Estimated by a model fitted to DFT

## Fm-3m HfC(100) on P63/mmc TaS2(0001)
estimated r2SCAN+rVV10 results
ideal work of separation: 1.02 J/m2

## Fd-3m LuRh2(110) on Fm-3m LaMg3(110)
estimated r2SCAN+rVV10 results
ideal work of separation: 3.32 J/m2

## Nb3Ge(100) on a Mo(110) substrate
estimated r2SCAN+rVV10 results
ideal work of separation: 4.48 J/m2

## P-62m CaAgP(10-10) on P21/c ZrO2(110)
estimated r2SCAN+rVV10 results
ideal work of separation: 1.27 J/m2